amorphous Si63Y29Sc8 oxynitride with 30% N by an ML model of a learned potential -> mass density 3.55 g cm⁻³
non-crystalline Te0.59Sc0.3Al0.11O1.154N0.427 by an ML model of a learned potential -> mass density 4.52 g cm⁻³
non-crystalline 81.7SiO2–9.5Y2O3–8.9Al2O3 (mol%) by an ML model of a learned potential -> mass density 2.72 g cm⁻³
non-crystalline Al0.59Si0.41O1.198N0.338 by an ML model of a learned potential -> mass density 2.77 g cm⁻³
amorphous Al42Mg29Si21Ti8 oxide by an ML model of a learned potential -> mass density 2.79 g cm⁻³
non-crystalline 51.4SiO2–39.3MgO–9.3Al2O3 (mol%) by an ML model of a learned potential -> mass density 2.58 g cm⁻³
non-crystalline Sb22Si23As36Te19 by an ML model of a learned potential -> mass density 4.90 g cm⁻³
non-crystalline As21Ge13Te66 by an ML model of a learned potential -> mass density 5.33 g cm⁻³
amorphous Ge79Al16Y5 oxynitride with 39% N by an ML model of a learned potential -> mass density 3.93 g cm⁻³
non-crystalline Sb55Si17Se23S5 by an ML model of a learned potential -> mass density 4.93 g cm⁻³
non-crystalline Sb20As8Se72 by an ML model of a learned potential -> mass density 4.81 g cm⁻³
amorphous Si61La23Al16 oxynitride with 29% N by an ML model of a learned potential -> mass density 3.73 g cm⁻³
non-crystalline Sb14Ge19Se67 by an ML model of a learned potential -> mass density 4.39 g cm⁻³
non-crystalline Ge34Si20As5Se32S9 by an ML model of a learned potential -> mass density 3.86 g cm⁻³
non-crystalline Si0.51Al0.49O0.933N0.548 by an ML model of a learned potential -> mass density 2.81 g cm⁻³
amorphous Si67Al24Mo9 oxide by an ML model of a learned potential -> mass density 2.44 g cm⁻³
non-crystalline 90.3SiO2–7.2TiO2–2.6Al2O3 (mol%) by an ML model of a learned potential -> mass density 2.19 g cm⁻³
non-crystalline Mg0.45Si0.37Sr0.18O0.963N0.272 by an ML model of a learned potential -> mass density 3.21 g cm⁻³
non-crystalline As11Sb11Se54Te24 by an ML model of a learned potential -> mass density 4.95 g cm⁻³
amorphous As30S14Si20Te29Se7 by an ML model of a learned potential -> mass density 3.90 g cm⁻³
non-crystalline 90.1GeO2–9.9Y2O3 (mol%) by an ML model of a learned potential -> mass density 3.72 g cm⁻³
non-crystalline Si0.6Sr0.28La0.12O1.187N0.315 by an ML model of a learned potential -> mass density 3.70 g cm⁻³
non-crystalline Ga7As5Te88 by an ML model of a learned potential -> mass density 5.69 g cm⁻³
non-crystalline 58.1La2O3–32.4Ta2O5–9.5SiO2 (mol%) by an ML model of a learned potential -> mass density 6.09 g cm⁻³